These calculated values have been blurred a little, so none is exact.

This section concerns Sb(i) diffusion in cuprite cuprous oxide (q = +1) (remark: The lowest form's or the saddle's largest moves, in the smaller cell and then in HSE06, add up to over 0.8 Å, so HSE06's value is less sure; In HSE06, in the smaller cell, the end of a hop relaxed to below the form that HSE06's barrier counts from, so that barrier may be too low by about 0.2 eV), whose three-dimensional migration energy in approximate r²SCAN is about 0.22 eV.
The migration energy in the (0 0 1) plane that approximate r²SCAN assigns to C migration by the interstitial mechanism in SnO (P4/nmm, tetragonal, charge -2) (remark: In r2SCAN a form with the displaced host atom further from the guest, or the host further rearranged, lies up to 0.8 eV below the lowest compact form) is about 1.38 eV.
Density functional theory with approximate HSE puts the three-dimensional migration energy for the S–vacancy pair moving on the O sublattice in zircon-type hafnium silicate (q = 0) (remark: At the highest saddle the closed shell isn't the lowest electronic state) at 4.30 eV.
We report the approximate HSE three-dimensional migration energy for vanadium migration by the interstitial mechanism in BAs (F-43m, zinc-blende, charge +1, unpaired electrons: 2) as 2.49 eV.
With the approximate HSE functional, the three-dimensional migration energy for the Zr–vacancy pair moving on the In sublattice in bixbyite indium oxide (q = -2) works out to about 2.73 eV.
With exchange and correlation described by approximate r²SCAN, the three-dimensional migration energy for Ti(i) diffusion in zinc-blende indium phosphide (q = +2, unpaired electrons: 2) is about 1.47 eV.
The approximate r²SCAN value of the three-dimensional migration energy for Fe(i) diffusion in zinc-blende boron nitride (q = 0, unpaired electrons: 2) is 1.2 eV.
Evaluating the migration energy along [0 0 1] for Ti migration by the interstitial mechanism in SnO2 (P42/mnm, rutile, charge +3, unpaired electrons: 1) (remark: At the lowest form or the saddle a carrier is only weakly bound, and spreads over much of the supercell) with approximate r²SCAN gives 0.96 eV.
With exchange and correlation described by approximate r²SCAN, the three-dimensional migration energy for Hf(i) diffusion in rhombohedral lanthanum aluminate (q = +4) (remark: In r2SCAN a form with the displaced host atom further from the guest, or the host further rearranged, lies up to 0.5 eV below the lowest compact form) is about 3.0 eV.
With approximate HSE, the three-dimensional migration energy for In(i) diffusion in rock-salt magnesium oxide (q = +1) is 1.25 eV.
Property: three-dimensional migration energy; system: the Bi–vacancy pair moving on the Si sublattice in 3C-silicon carbide (q = -1, unpaired electrons: 2) (remark: The final single points moved r2SCAN's barrier by +0.19 eV, so it depends on the k-points, or on which electronic state a run finds; At the lowest form or the saddle a carrier is only weakly bound, and spreads over much of the supercell; In HSE06 the form with 0 unpaired electrons is 0.09 eV lower, and its own barrier is 4.93 eV); approximate HSE value: 4.7 eV.
Using approximate HSE, we find that the migration energy along [0 0 1] for Ru(i) diffusion in corundum alumina (q = +2) (remark: At the highest saddle the closed shell isn't the lowest electronic state) is about 5.0 eV.
Approximate HSE predicts the migration energy along [0 1 0] for Ti(i) diffusion in orthorhombic yttrium fluoride (q = +4) to be 1.5 eV.
Q: What is the approximate HSE migration energy in the (0 0 1) plane for the P–vacancy pair moving on the Si sublattice in 4H-silicon carbide (q = -2, unpaired electrons: 1)? A: 4.2 eV.
